Output of a DFT surrogate for materials that may not exist (not first-principles results):

ML-r²SCAN+U run on Cr2Ho2O7 in P1 finished: shear modulus = 93 GPa
ML-r²SCAN+rVV10 run on BiSbTe3 in R3m finished: shear modulus = 19.1 GPa
ML-DFT (r2SCAN) run on TiSb2 on a ZnS(001) substrate finished: interface energy = 0.64 J/m²
ML-DFT (r2SCAN) run on Rh2ScSi2 in P1 finished: resistivity at 300 K = 70 μΩ cm
ML-r²SCAN+rVV10 with HSE06 band edges run on Fm-3m SrSe(100) on 4H SiC(11-20) finished: valence offset (film less substrate) = -0.23 eV
ML-DFT (r2SCAN) run on GeIr gate electrode on HfO2 (remark: a learned potential made the glass; this method failed a lab check) finished: effective work function = 4.29 eV
ML-hybrid DFT (HSE06) run on CuLa2SbSe5 in Pnma finished: predicted band gap = 1.33 eV
ML-DFT (r2SCAN) run on Y3CoRh2Sn3 in P-62m finished: shear modulus = 46.4 GPa
ML-HSE06+D3 run on AsCa2HOS3 in R-3m finished: predicted band gap = 2.67 eV
ML-r²SCAN+rVV10 with HSE06 band edges run on P63/mmc V2AlC(0001) on R-3c Fe2O3(0001) (remark: this method failed a lab check) finished: electron barrier = 0.80 eV
ML-r²SCAN with HSE06 band edges run on Al3Ga5O12 in Ia-3d, Zr-on-Al substitution (Zr(Al)) (remark: further charges may be stable) finished: transition level above valence band (+1/0) = 4.82 eV
ML-r²SCAN+rVV10 run on CsS2Y in I-42d, (2 1 1) facet finished: surface energy = 0.58 J/m2
ML-r²SCAN with HSE06 band edges run on AlPO4 (aluminum orthophosphate) in P-1, interstitial O (O(i)) (remark: further charges may be stable) finished: transition level above valence band (+1/0) = 1.34 eV
ML-HSE06 with spin–orbit coupling run on CdMgS (Cd fraction 0.6875)/In0.5625Al0.4375As0.625P0.375 heterojunction, (001) orientation, at the in-plane lattice constant of InP (remark: this method failed a lab check) finished: hole barrier from the first layer into the second = -1.30 eV
ML-r²SCAN with HSE06 band edges run on CoSn2 on a Si(100) substrate, with interfacial Er (remark: this method failed a lab check; 4f levels left out) finished: electron barrier = 0.37 eV
ML-r²SCAN with HSE06 band edges run on CaO (calcia) in Fm-3m, O vacancy (V(O)) (remark: further charges may be stable) finished: transition level above valence band (+1/0) = 3.86 eV